A fitted model's guesses for real and hypothetical materials (not calculations).

ML-r²SCAN run on tetragonal Ti2ZnIn intermetallic in #123 finished: mean linear thermal expansion at 300 K = 11.3 ppm/K
ML-r2SCAN, quasi-harmonic to first order run on monoclinic cobalt iron nitride CoFe3N4 in #12 finished: mean linear thermal expansion at 300 K by r2SCAN = 7.5 10⁻⁶/K
ML-r2SCAN, quasi-harmonic to first order run on trigonal magnesium scandium vanadium telluride Mg7Sc16VTe32 in #164 finished: mean linear thermal expansion at 300 K by r2SCAN = 10.3 10⁻⁶/K
ML-r2SCAN, quasi-harmonic to first order run on AlFe3 in Imm2 finished: mean linear thermal expansion at 300 K by r2SCAN = 11.6 10⁻⁶/K
ML-r²SCAN run on Pd4Te in P-421c finished: mean linear thermal expansion at 300 K = 15.2 ppm/K
ML-r2SCAN, quasi-harmonic to first order run on monoclinic Ca2PIrPt4 in #12 finished: mean linear thermal expansion at 300 K by r2SCAN = 10.4 10⁻⁶/K
ML-r2SCAN, quasi-harmonic to first order run on rhombohedral Ra3(AsO4)2 in #166 finished: mean linear thermal expansion at 300 K by r2SCAN = 15.5 10⁻⁶/K
ML-r²SCAN run on Hf2MoC3 in P1 finished: mean linear thermal expansion at 300 K = 5.4 ppm/K
ML-r2SCAN, quasi-harmonic to first order run on monoclinic PrZrO2N in #14 finished: mean linear thermal expansion at 300 K by r2SCAN = 7.7 10⁻⁶/K
ML-r2SCAN, quasi-harmonic to first order run on rhombohedral gadolinium silver oxide GdAgO2 in #166 finished: mean linear thermal expansion at 300 K by r2SCAN = 3.2 10⁻⁶/K
ML-r²SCAN run on cubic Co2GaSn intermetallic in #225 finished: mean linear thermal expansion at 300 K = 15.5 ppm/K
ML-r2SCAN, quasi-harmonic to first order run on triclinic CaAc6La2Zr4Pb3O24 in #2 finished: mean linear thermal expansion at 300 K by r2SCAN = 7.8 10⁻⁶/K
ML-r²SCAN run on rhombohedral yttrium scandium germanide YScGe3 in #160 finished: mean linear thermal expansion at 300 K = 12.3 ppm/K
ML-r2SCAN, quasi-harmonic to first order run on trigonal magnesium tantalum rhodium boride Mg2TaRh5B2 in #156 finished: mean linear thermal expansion at 300 K by r2SCAN = 8.5 10⁻⁶/K
ML-r²SCAN run on V6CS2 in P-42m finished: mean linear thermal expansion at 300 K = 7.8 ppm/K
ML-r²SCAN run on tetragonal calcium platinum phosphide CaPt2P2 in #139 finished: mean linear thermal expansion at 300 K = 16.0 ppm/K
ML-r2SCAN+rVV10 run on hexagonal tungsten molybdenum sulfide W3MoS8 in #187 finished: mean linear thermal expansion at 300 K = 6.8 ppm/K
ML-r2SCAN, quasi-harmonic to first order run on HfZrNbBe in Amm2 finished: mean linear thermal expansion at 300 K by r2SCAN = 7.5 10⁻⁶/K
ML-r²SCAN run on Mg3Co2Ru in Fd-3m finished: mean linear thermal expansion at 300 K = 12.5 ppm/K
ML-r²SCAN run on tetragonal lanthanum strontium oxide LaSr2O4 in #88 finished: mean linear thermal expansion at 300 K = 11.5 ppm/K
ML-r2SCAN+rVV10, quasi-harmonic to first order run on LaPN2 in Pna21 finished: mean linear thermal expansion at 300 K by r2SCAN = 6.6 10⁻⁶/K
ML-r²SCAN run on cubic titanium nickel antimonide Ti6NiSb2 in #218 finished: mean linear thermal expansion at 300 K = 9.7 ppm/K
ML-r2SCAN, quasi-harmonic to first order run on tetragonal vanadium molybdenum nitride VMoN in #129 finished: mean linear thermal expansion at 300 K by r2SCAN = 5.8 10⁻⁶/K
ML-r2SCAN, quasi-harmonic to first order run on tetragonal nickel platinum germanide NiPtGe in #129 finished: mean linear thermal expansion at 300 K by r2SCAN = 11.6 10⁻⁶/K